# Predictions of a model fitted to DFT

monolayer WSe2 in contact with TiN(110) was studied in ML-r2SCAN+rVV10 with HSE06 band edges (remark: this method failed a lab check), where its electron barrier equals 0.41 eV.
monolayer HfS2 in contact with AuIn2(111) was studied in ML-r2SCAN+rVV10 with HSE06 band edges (remark: this method failed a lab check), where its electron barrier equals 0.28 eV.
Within ML-r2SCAN+rVV10 with HSE06 band edges, monolayer MoSi2N4 in contact with Td-WTe2 (remark: this method failed a lab check) is found to have an electron barrier of 0.95 eV.
Within ML-r2SCAN+rVV10 with HSE06 band edges, monolayer WSi2N4 in contact with As(01-12) (remark: this method failed a lab check) is found to have an electron barrier of 1.42 eV.
Within ML-r2SCAN+rVV10 with HSE06 band edges, monolayer arsenene in contact with HfN(100) (remark: this method failed a lab check) is found to have an electron barrier of 0.44 eV.
Within ML-r2SCAN+rVV10 with HSE06 band edges, monolayer PbI2 on Pd(111) (remark: this method failed a lab check) is found to have an electron barrier of 0.66 eV.
monolayer Bi2Se3 in contact with Ir(100) was studied in ML-r2SCAN+rVV10 with HSE06 band edges (remark: this method failed a lab check), where its electron barrier equals -0.50 eV.
Within ML-r2SCAN+rVV10 with HSE06 band edges, monolayer arsenene in contact with W(100) (remark: this method failed a lab check) is found to have an electron barrier of 1.16 eV.
monolayer Bi2Se3 in contact with graphite was studied in ML-r2SCAN+rVV10 with HSE06 band edges (remark: this method failed a lab check), where its electron barrier equals -0.61 eV.
Within ML-r2SCAN+rVV10 with HSE06 band edges, monolayer BiOI in contact with Os(10-10) (remark: this method failed a lab check) is found to have an electron barrier of -0.44 eV.
monolayer PtTe2 in contact with Ru(10-10) was studied in ML-r2SCAN+rVV10 with HSE06 band edges (remark: this method failed a lab check), where its electron barrier equals 1.10 eV.
monolayer WSe2 in contact with MoSi2(110) was studied in ML-r2SCAN+rVV10 with HSE06 band edges (remark: this method failed a lab check), where its electron barrier equals 0.58 eV.
Within ML-r2SCAN+rVV10 with HSE06 band edges, monolayer Bi2Te3 on In(001) (remark: this method failed a lab check) is found to have an electron barrier of -0.75 eV.
monolayer MoSe2 in contact with AuIn2(111) was studied in ML-r2SCAN+rVV10 with HSE06 band edges (remark: this method failed a lab check), where its electron barrier equals 0.61 eV.
Within ML-r2SCAN+rVV10 with HSE06 band edges, monolayer Bi2Se3 on Pd(100) (remark: this method failed a lab check) is found to have an electron barrier of -0.47 eV.
Within ML-r2SCAN+rVV10 with HSE06 band edges, monolayer ZrSe2 in contact with Hf(0001) (remark: this method failed a lab check) is found to have an electron barrier of 0.36 eV.